Machine-learning estimates for known or invented materials

When Nb$_{6}$CrPt (space group #139) is calculated with ML-r2SCAN, the plasmonic quality factor −ε$_{1}$/ε$_{2}$ at 633 nm is 0.35.